Source of all values: a machine-learned model estimating the named method's output, not calculations or measurements. Some random noise has been added.

The separation energy per unit area (after relaxation, impurity kept on the side that minimizes the energy) for Mo(110) bonded to TaN-ended Ta2N(10-11) (ε-Fe2N structure) with F at 7.8 atoms per nm² in between (remark: not checked against measurements), according to ML-r2SCAN, is about 0.58 J/m².
Checked the ML-r2SCAN relaxed separation work for the Ca(001)/β-gallia-type Ga2O3(100) interface after the addition of 10.2 atoms/nm² of H (remark: not checked against measurements) and got about 1.0 J/m2.
For the work of separation of the In(101)/RuB2(210) (ruthenium diboride structure) boundary decorated with 2/3 ML of S (remark: this method has passed no lab check, and failed one on pairs that react), ML-r2SCAN+rVV10 yields about 0.7 J/m².
For reference, the ML-r2SCAN interfacial work of separation for Pt(001) deposited over an amount of C equivalent to 0.87 ML on ZrSiO4(100) (zircon structure) (remark: not checked against measurements) is 0.33 J/m².
The value we adopt for the ML-r2SCAN work of adhesion (energy per area to part the interface into relaxed surfaces, leaving the impurity where the energy is lower) of Y2Si2O7(110) (thortveitite structure) covered first with H at a dose of 5.0e14 cm^-2 and then with Mo(110) (remark: not checked against measurements) is 0.7 J/m².
For the interface between Pt3Sn(111) and rutile-type MgF2(101) containing S at 7.9 atoms per nm² (remark: not checked against measurements), we find the ML-r2SCAN separation energy per unit area (after relaxation, impurity kept on the side that minimizes the energy) to be about 0.05 J/m².
In ML-r2SCAN+rVV10, the relaxed adhesion energy (work per area to split the interface, minimized over which surface keeps the impurity) associated with Zr(0001) deposited over 1/2 ML of Cl on bixbyite-type Sc2O3(110) (remark: this method failed a lab check: a work of adhesion's change between two substrates) is 0.9 J/m².
The ML-r2SCAN number for the relaxed work of adhesion of the Rh(001)/zircon-type ScPO4(100) interface with Mg impurities at 1.2e15 cm⁻² (remark: not checked against measurements) is 0.6 J/m2.
In this work, the relaxed adhesion energy (work per area to split the interface, minimized over which surface keeps the impurity) for the interface between Be(0001) and rutile-type MgF2(101) containing O at a dose of 9.8e14 cm^-2 (remark: not checked against measurements) at the ML-r2SCAN level is about 0.7 J/m².
Note that the ML-r2SCAN+rVV10 relaxed interfacial work of separation for Ag(001) on ruthenium diboride-type RuB2(110) with 4.6 B atoms per square nanometre where the two meet (remark: this method has passed no lab check, and failed one on pairs that react) is about 2.6 J/m2.
